Q: What does ML-r2SCAN give for K5VO5 (C2/m)?
A: The predicted min. direct gap (incl. SOC) is 2.21 eV.